# Neural-network predictions for known or invented materials

1. InGaAs (62.5% In)/In₀.₅₆₂₅Al₀.₁₈₇₅Ga₀.₂₅As heterojunction grown on InP(001): ML-HSE06+SOC (remark: this method failed a lab check) hole barrier from the first layer into the second 0.13 eV
2. Hg₀.₁₈₇₅Mg₀.₈₁₂₅Se₀.₁₈₇₅Te₀.₈₁₂₅/HgCdTe (12.5% Hg) heterojunction grown on CdTe(001): ML-HSE06+SOC (remark: this method failed a lab check) hole barrier from the first layer into the second -0.47 eV
3. CdS/CdSSe (37.5% Se) heterojunction grown on In₀.₆₈₇₅Ga₀.₃₁₂₅P(001): ML-HSE06+SOC (remark: this method failed a lab check) hole barrier from the first layer into the second -0.34 eV
4. In0.125Al0.875As0.375P0.625/AlAs0.3125P0.6875 on GaAs(001): ML-HSE06+SOC (remark: this method failed a lab check) hole barrier from the first layer into the second 0.06 eV
5. In₀.₃₁₂₅Al₀.₆₈₇₅As₀.₆₈₇₅P₀.₃₁₂₅/InGaP (37.5% In) heterojunction grown on In₀.₅Ga₀.₅As(001): ML-HSE06+SOC (remark: this method failed a lab check) hole barrier from the first layer into the second -0.16 eV
6. InAlP (18.75% In)/AlGaP (68.75% Al) heterojunction grown on GaAs(001): ML-HSE06+SOC (remark: this method failed a lab check) hole barrier from the first layer into the second -0.14 eV
7. Al0.8125Ga0.1875N/Mg0.125Cd0.0625Zn0.8125O on GaN(0001): ML-HSE06+SOC (remark: this method failed a lab check) hole barrier from the first layer into the second -0.46 eV
8. In₀.₅₆₂₅Ga₀.₄₃₇₅As₀.₁₂₅Sb₀.₈₇₅/In₀.₀₆₂₅Ga₀.₉₃₇₅As₀.₁₈₇₅Sb₀.₈₁₂₅ heterojunction grown on GaAs₀.₃₇₅Sb₀.₆₂₅(110): ML-HSE06+SOC (remark: this method failed a lab check) hole barrier from the first layer into the second 0.26 eV
9. ZnSSe (56.25% Se)/Si₀.₂₈₁₂₅Ge₀.₆₅₆₂₅Sn₀.₀₆₂₅ heterojunction grown on InP(001): ML-HSE06+SOC (remark: this method failed a lab check) hole barrier from the first layer into the second -1.38 eV
10. AlAs/Al0.3125Ga0.6875As0.9375Sb0.0625 on GaAs(001): ML-HSE06+SOC (remark: this method failed a lab check) hole barrier from the first layer into the second -0.54 eV
11. In0.1875Ga0.8125As/Ge on Si0.25Ge0.75(001): ML-HSE06+SOC (remark: this method failed a lab check) hole barrier from the first layer into the second -0.46 eV
12. GaSb/InSb heterojunction grown on In₀.₇₅Ga₀.₂₅Sb(110): ML-HSE06+SOC (remark: this method failed a lab check) hole barrier from the first layer into the second 0.05 eV
13. SiSn (3.125% Sn)/MgS heterojunction grown on Ge(110): ML-HSE06+SOC (remark: this method failed a lab check) hole barrier from the first layer into the second 2.38 eV
14. InAsP (25% P)/InGaAs (62.5% In) heterojunction grown on GaAs(001): ML-HSE06+SOC (remark: this method failed a lab check) hole barrier from the first layer into the second -0.01 eV
15. AlGaP (68.75% Al)/Al₀.₆₈₇₅Ga₀.₃₁₂₅As₀.₀₆₂₅P₀.₉₃₇₅ heterojunction grown on AlAs₀.₁₈₇₅P₀.₈₁₂₅(001): ML-HSE06+SOC (remark: this method failed a lab check) hole barrier from the first layer into the second -0.03 eV
16. InP/ZnSeTe (62.5% Te) heterojunction grown on InP(001): ML-HSE06+SOC (remark: this method failed a lab check) hole barrier from the first layer into the second -0.24 eV
17. InAlAs (43.75% In)/InAs heterojunction grown on GaSb(001): ML-HSE06+SOC (remark: this method failed a lab check) hole barrier from the first layer into the second -0.10 eV
18. Si/InGaAs (12.5% In) heterojunction grown on InP(001): ML-HSE06+SOC (remark: this method failed a lab check) hole barrier from the first layer into the second -0.05 eV
19. Al0.6875Ga0.3125Sb/In0.5Al0.0625Ga0.4375As on In0.375Ga0.625Sb(001): ML-HSE06+SOC (remark: this method failed a lab check) hole barrier from the first layer into the second 0.03 eV
20. In₀.₁₈₇₅Al₀.₁₂₅Ga₀.₆₈₇₅P/AlGaAs (75% Al) heterojunction grown on GaAs₀.₉₃₇₅Sb₀.₀₆₂₅(001): ML-HSE06+SOC (remark: this method failed a lab check) hole barrier from the first layer into the second 0.02 eV
21. GeSn (12.5% Sn)/AlGaAs (18.75% Al) heterojunction grown on Ge(001): ML-HSE06+SOC (remark: this method failed a lab check) hole barrier from the first layer into the second 0.92 eV
22. AlAsSb (25% Sb)/In₀.₄₃₇₅Al₀.₅₆₂₅As₀.₃₇₅P₀.₆₂₅ heterojunction grown on GaAs(001): ML-HSE06+SOC (remark: this method failed a lab check) hole barrier from the first layer into the second 0.49 eV
23. In₀.₁₈₇₅Al₀.₁₂₅Ga₀.₆₈₇₅As₀.₆₂₅P₀.₃₇₅/Al₀.₀₆₂₅Ga₀.₉₃₇₅As₀.₇₅P₀.₂₅ heterojunction grown on GaAs(001): ML-HSE06+SOC (remark: this method failed a lab check) hole barrier from the first layer into the second -0.09 eV
24. In₀.₃₁₂₅Al₀.₆₈₇₅As₀.₈₁₂₅Sb₀.₁₈₇₅/ZnSeTe (18.75% Te) heterojunction grown on InP(001): ML-HSE06+SOC (remark: this method failed a lab check) hole barrier from the first layer into the second 0.48 eV